These calculated values have been blurred a little, so none is exact

A Ti_Hf-Vac_Hf pair in HfO2 (Pca21, no. 29) was studied in approximate HSE06 (remark: Ti_Hf–v_Hf(-5) may not be converged; Ti_Hf–v_Hf(-6) may not be converged; Ti_Hf–v_Hf can rearrange into a lower defect), where its transition level (5-/6-) above Ev equals 6.38 eV.